titanium(0001)/calcium oxide (100); ML-r2SCAN+rVV10 with HSE06 band edges (remark: this method failed a lab check); Schottky barrier height for electrons: 0.76 eV
P4/mmm MnPd(001) on P31c Si3N4(10-10); ML-r2SCAN+rVV10 with HSE06 band edges (remark: this method failed a lab check); Schottky barrier height for electrons: 3.99 eV
NdZn(100)/strontium hydride (001); ML-r2SCAN+rVV10 with HSE06 band edges (remark: this method failed a lab check; 4f levels left out); Schottky barrier height for electrons: 1.03 eV
yttrium phosphide (100)/SrGd2O4(001); ML-r2SCAN+rVV10 with HSE06 band edges (remark: this method failed a lab check; 4f levels left out); Schottky barrier height for electrons: 1.95 eV
magnesium(10-10)/Bi2Al4O9(010); ML-r2SCAN+rVV10 with HSE06 band edges (remark: this method failed a lab check); Schottky barrier height for electrons: 0.54 eV
platinum(100)/RuGe(100); ML-r2SCAN+rVV10 with HSE06 band edges (remark: this method failed a lab check); Schottky barrier height for electrons: 0.32 eV
AuSn4(010)/CaPtO3(010), fit 2; ML-r2SCAN+rVV10 with HSE06 band edges (remark: this method failed a lab check); Schottky barrier height for electrons: 1.24 eV
Fm-3m Co(100) on Cc Cu2SiS3(010); ML-r2SCAN+rVV10 with HSE06 band edges (remark: this method failed a lab check); Schottky barrier height for electrons: 1.41 eV